compound; space group; system; method; formation energy [eV]
Co4PdSe8; F-43m; neutral Pd vacancy, Pd-rich; ML-r2SCAN+rVV10; 1.35